Estimated by a model fitted to DFT

* corundum (Al2O3), complex of a F_i interstitial and a nickel atom at an interstitial site: estimated HSE06 binding energy (positive if they attract) (F_i(-1) + Ni_i(0) → F_i–Ni_i(-1)) 0.43 eV